## orthorhombic CuLaAlS3 [#62]
ML-DFT-r2SCAN results
remark: without LO-TO splitting
top zone-centre optical mode: 430 cm-1